# Learned estimates of DFT results for materials that may not exist

Crystal & Symmetry & Case & Functional & Remark & Result \\
\hline
ZnS & P6$_{3}$mc & (11-20) surface, from the bulk band edges & ML-r2SCAN+rVV10 & - & ionization energy 6.3 eV \\
Au (111)/Mg-terminated KMgF$_{3}$ (001) (cubic perovskite type) interface & - & - & ML-r2SCAN+rVV10 & this method failed a lab check & ideal work of separation 0.5 J m⁻² \\